ML estimates for known or invented materials:

Within ML-r²SCAN, Y<sub>2</sub>CoAlTa (Imm2) is found to have a mean field temperature of 183 K.
MgCr<sub>2</sub>O<sub>2</sub>(AsO<sub>4</sub>)<sub>2</sub> (P1) was studied in ML-r2SCAN+U shifted to the HSE06 gap, where its birefringence at 589 nm equals 1.02.
cubic SrO(100) grown on rhombohedral Ni<sub>3</sub>Se<sub>2</sub>(10-11) was studied in ML-r2SCAN+rVV10, where its shortest distance across equals 1.93 Å.
The (10-1) surface of TlCrP2Se7 (P21/c) was studied in ML-r2SCAN+U, where its tensile surface stress averaged over directions equals 0.17 N/m.
Within ML-r²SCAN, Al4ZnSb (C2/m) is found to have a resistivity times mean free path along best axis of 8.1 ×10⁻¹⁶ Ω m².
rhombohedral Bi<sub>4</sub>Se<sub>3</sub>(0001) grown on cubic GaP(110) was studied in ML-r2SCAN+rVV10, where its shortest distance across equals 3.05 Å.
a Ni<sub>4</sub>B<sub>3</sub>/Si(001) stack, with segregated P was studied in ML-r2SCAN with HSE06 band edges (remark: this method failed a lab check), where its hole barrier equals 0.69 eV.
Within ML-r2SCAN+rVV10, rutile IrO<sub>2</sub>(110) grown on cubic InP(100), lattice match 2 is found to have a shortest distance across of 1.95 Å.